Neural-network predictions for possibly hypothetical materials

formula	space group	case	method	remark	result
triclinic MoW2Se4S2	P1	-	ML-r2SCAN+rVV10	-	shear modulus 36.4 GPa
tetragonal SrAlAs2(111) surface	P4/nmm	-	ML-r2SCAN	-	work function 3.69 eV
Sc5Si3/Si(110) Schottky contact, with interfacial Ge	-	-	ML-r2SCAN	-	interface energy 0.59 J/m²
V7Te6	P-1	(110) surface	ML-RPBE	-	adsorption energy of COOH by RPBE -0.53 eV
B2O3	Ia-3	-	ML-HSE06	-	predicted band gap 8.03 eV
bilayer GeP2S6	-	-	ML-r2SCAN+rVV10	this method failed a lab check	work of separation 0.259 J/m²
a-SiBOxNy (Si:B = 55:45, O:N = 73:27)	-	-	ML-r2SCAN with HSE06's shift	a learned potential made the glass; this method failed a lab check	predicted Tauc gap 5.52 eV
orthorhombic RhB4	Pnnm	-	ML-r2SCAN	-	phonon-limited resistivity at 300 K 35.6 μΩ cm
ZrSe3(001) (P21/m)/Sr3SiO(010) (Pnma), fit 3	-	-	ML-r2SCAN+rVV10 with HSE06 band edges	-	valence offset (film less substrate) -0.70 eV
orthorhombic ZrAgSb2(001) surface	Pmmn	-	ML-RPBE	-	adsorption energy of N by RPBE 0.44 eV
amorphous Nd2O3/Ga2AsP	-	-	ML-r2SCAN with hybrid band edges	a learned potential made the glass; this method failed a lab check; 4f levels left out	electron barrier 1.26 eV
Mg in Al at 550 K	-	-	ML-r2SCAN	-	free energy of segregation to grain boundaries -0.32 eV
BaF2(111) (Fm-3m)/In6S7(100) (P21/m)	-	-	ML-r2SCAN+rVV10 with HSE06 band edges	-	valence offset (film less substrate) -4.79 eV
a-Ge0.12As0.19Sb0.04Se0.65	-	-	ML-r2SCAN+rVV10	a learned potential made the glass	formation energy -0.11 eV/atom
orthorhombic ordered ZrSn0.5Si1.5	C2221	-	ML-r2SCAN	-	shear modulus 88 GPa
amorphous Al2Be2O5/SiGe	-	-	ML-r2SCAN with hybrid band edges	a learned potential made the glass; this method failed a lab check	electron barrier 2.64 eV
Pt3Sn(111) deposited on corundum-type Ga2O3(11−20)	-	-	ML-r2SCAN+rVV10 with HSE06 band edges	-	electron barrier 1.04 eV
Y2NiGa10	I4/mmm	-	ML-r2SCAN+rVV10, quasi-harmonic to first order	-	mean linear thermal expansion at 300 K by r2SCAN 14.7 10⁻⁶/K
tetragonal Ag4PdTe5	P4/mmm	-	ML-r2SCAN	-	predicted band gap 0.00 eV
amorphous SiO2/HfO2 with an oxide layer of 75% Po and 25% Sc	-	-	ML-r2SCAN	a learned potential made the glass; this method failed a lab check; the HfO2 is largely crystalline	threshold shift -0.777 V
SrHg(110) (Pm-3m) deposited on CaTiO3(001) (Pnma)	-	-	ML-r2SCAN+rVV10	this method failed a lab check	work of separation 1.31 J/m²
CaPdF6(01-12) (R-3)/K2HgO2(001) (I4/mmm)	-	-	ML-r2SCAN+rVV10 with HSE06 band edges	-	valence offset (film less substrate) -2.95 eV
triclinic C32H22Co2N4O2	P-1	-	ML-r2SCAN+rVV10	-	electron effective mass 7.7 electron masses
ZnSe(110) (F-43m)/Pb2O3(100) (P21/c)	-	-	ML-r2SCAN+rVV10 with HSE06 band edges	-	valence offset (film less substrate) 0.81 eV